* monoclinic C8H10ClBr3O5 in P21: ML-r2SCAN+rVV10 m*_DOS (electrons) 8.1 m0